Output of a DFT surrogate for real and hypothetical materials.

We ran ML-r2SCAN meta-GGA on Br dissolved in Ag at 750 K and found that its grain boundary segregation free energy is -0.5 eV.

We ran ML-r2SCAN+rVV10 on Zr2RhCo3 in R-3m and found that its shear modulus is 65 GPa.

When ML SnS2 supported on Pb (110) is calculated with ML-r2SCAN+rVV10 with HSE06 band edges (remark: this method failed a lab check), the Schottky barrier to the conduction band is 0.2 eV.

We ran ML-r2SCAN+rVV10 on K3BiSc2Se6 in C2/m and found that its electron band mass is 1.6 mₑ.

We ran ML-r2SCAN+rVV10 with HSE06 band edges on the trigonal SrMg2N2 (10-11)/rhombohedral Al2O3 (11-23) heterointerface, coincidence cell 2 and found that its hole barrier from SrMg2N2 into Al2O3 is 3.2 eV.

We ran ML-r2SCAN and r2SCAN+rVV10 on NaHoCdTe3 in Cmcm and found that its low-frequency dielectric constant is 16.

We ran ML-r2SCAN meta-GGA on a (201) slab of PbSn2 in C2/m and found that its surface energy per unit area is 0.4 J m-2.

We ran ML-r2SCAN meta-GGA on Hf2GeSiO8 in P-1 and found that its hole effective mass m_h* is 4 mₑ.